Rough figures, taken from calculations and perturbed at random

diamond, nearest-neighbor pair of interstitial H and substitutional Al on the C sublattice by approximate HSE06 -> energy lowering upon pairing, Al_C(-1) + H_i(+1) → Al_C–H_i(0) 2.88 eV
polar orthorhombic HfO2, Ti occupying one Hf site adjacent to the F_O substitutional defect by approximate HSE06 -> thermodynamic +1/0 level above the valence band 3.12 eV